Rough figures, taken from calculations and perturbed at random.

As for InOCl/PdS₂ bilayer (remark: this method failed a lab check: barrier for holes), the VBM of PdS₂ relative to InOCl with approximate r2SCAN+rVV10 with HSE06 band edges comes out at 2.51 eV.
Using approximate r²SCAN, we find that the E_mig for 3D diffusion for Si migration by the vacancy mechanism in TaC (Fm-3m, rock-salt, on Ta's site, paired with a vacancy of Ta) (remark: The lowest form has the vacancy as far from the guest as the definition allows, so they may repel, and be kept together only by the definition) is about 3.95 eV.
If approximate HSE06 with spin–orbit coupling is used for P for Si in plane 3 (site 1, with 1 Ge and 3 Si as neighbours) at a contact of amorphous Ti0.50(Si,Ge)0.50 on Si0.5Ge0.5, wide sample 10, the resulting ΔSBH for electrons is -0.49 eV.
For reference, the approximate HSE06 metastable (−3/−4) transition level below the conduction band for Ta incorporated on the Hf sublattice adjacent to C incorporated on the O sublattice in polar orthorhombic HfO₂ (Pca2₁, #29) is about 0.3 eV.
The approximate HSE06 data give the binding energy of the complex for neutral defects (energy cost of separating the pair) for Ge on Y's site next to Ge on Y's site in cubic Y2O3 (Ia-3) as 2.2 eV.
We report the approximate HSE06 metastable (+1/0) donor level above the valence band for F on O's site next to Sb on Ge's site in rutile GeO2 (P42/mnm) as about 3.1 eV.
Within approximate HSE06 with spin–orbit coupling (Ansatz), the impurity segregation energy from the bulk for In for Si in the film (site 10, with 4 Ti and 3 Si as neighbours) at a contact of amorphous Ti0.50Si0.50 on Si, wide sample 10 comes to -1.71 eV.
The entry for PtSeTe/PdSe₂ bilayer records the approximate r2SCAN+rVV10 with HSE06 band edges CBM of PtSeTe relative to PdSe₂ as about -0.53 eV.
Estimated energy of the highest-lying transition state in which the impurity atom moves for Ti-vacancy-assisted migration of Ti-site Ru in C54 TiSi₂ (approximate r²SCAN): about 4.23 eV.
The approximate r2SCAN+rVV10 with HSE06 band edges number for the CBM of LaOBr relative to ZrSe₃ of LaOBr/ZrSe₃ bilayer is 2.20 eV.
